Machine-learning estimates, not calculations

At the ML-r2SCAN+rVV10 level, the hexagonal YB2 (10-11)/orthorhombic PtGe2 (110) interface shows a work of separation of 2.36 J/m². At the ML-r2SCAN+rVV10 level, the rhombohedral Pt2Te3 (0001)/monoclinic V2O5 (001) interface (remark: this method failed a lab check: work of separation) shows a work of separation of 0.35 J/m². According to ML-r2SCAN+rVV10, Fm-3m Al(111) on P63/mmc Zr2N2S(0001) (remark: this method failed a lab check: work of separation) has a work of separation of 1.33 J/m². According to ML-r2SCAN+rVV10, Pm-3m Cu3Au(110) on Pnma NaMgF3(001) (remark: this method failed a lab check: work of separation) has a work of separation of 0.74 J/m². According to ML-r2SCAN+rVV10, Cmcm YGe(111) on I4/mmm In(001) has a work of separation of 1.28 J/m². According to ML-r2SCAN+rVV10, P42/mnm MgF2(100) on Fm-3m BaS(100) has a work of separation of 0.63 J/m². According to ML-r2SCAN+rVV10, the Sr-terminated orthorhombic perovskite-type SrSnO3 (010)/TiAl (101) interface (remark: this method failed a lab check: a work of adhesion's change between two substrates) has a work of separation of 1.27 J/m². According to ML-r2SCAN+rVV10, Pm-3m PrCd(110) on P4/mmm NbRu(111) has a work of separation of 3.41 J/m². According to ML-r2SCAN+rVV10, the tetragonal BaZrN2 (001)/orthorhombic InBr (010) interface has a work of separation of 0.49 J/m². At the ML-r2SCAN+rVV10 level, the cubic TiN (100)/cubic BaSe (100) interface (remark: this method failed a lab check: work of separation) shows a work of separation of 0.57 J/m². According to ML-r2SCAN+rVV10, the body-centered cubic Mo (100)/α-Ti3SiC2 (10-12) interface has a work of separation of 4.6 J/m². According to ML-r2SCAN+rVV10, the β-Li3Sb (110)/rhombohedral Ca2PI (10-14) interface has a work of separation of 0.75 J/m². At the ML-r2SCAN+rVV10 level, the pyrochlore Bi2Ru2O7 (110)/cubic CdF2 (110) interface (remark: this method failed a lab check: work of separation) shows a work of separation of 1.59 J/m². According to ML-r2SCAN+rVV10, the C11b TaNi2 (112)/cubic ScAs (100) interface has a work of separation of 2.53 J/m². At the ML-r2SCAN+rVV10 level, the anti-Ruddlesden-Popper Na4OI2 (001)/trigonal BaMg2Sb2 (10-11) interface shows a work of separation of 0.32 J/m². At the ML-r2SCAN+rVV10 level, the hexagonal Ti (10-11)/CaCu5-type ThIr5 (0001) interface shows a work of separation of 6.79 J/m². According to ML-r2SCAN+rVV10, the hexagonal Cd (10-10)/orthorhombic V3B4 (001) interface has a work of separation of 2.71 J/m². According to ML-r2SCAN+rVV10, the tetragonal Nb5Te4 (110)/hexagonal VB2 (10-12) interface has a work of separation of 1.9 J/m². According to ML-r2SCAN+rVV10, Pm-3m BaMoO3(111) on P312 SrGeTeO6(0001) (remark: this method failed a lab check: work of separation) has a work of separation of 1.53 J/m². At the ML-r2SCAN+rVV10 level, P213 ZrOS(110) on Fd-3m MgAl2O4(110) shows a work of separation of 1.9 J/m². According to ML-r2SCAN+rVV10, the orthorhombic Cu2GeTe3 (010)/orthorhombic Rh2S3 (001) interface (remark: this method failed a lab check: work of separation) has a work of separation of 1.02 J/m². According to ML-r2SCAN+rVV10, the Cu3Au-type NbIr3 (110)/bixbyite-type Pr2O3 (110) interface (remark: this method failed a lab check: work of separation) has a work of separation of 2.52 J/m². At the ML-r2SCAN+rVV10 level, the cubic Fe (110)/D8m W5Si3 (100) interface shows a work of separation of 3.06 J/m². At the ML-r2SCAN+rVV10 level, P4/mmm FePd(101) on P4/mmm MnPt(101) shows a work of separation of 3.73 J/m².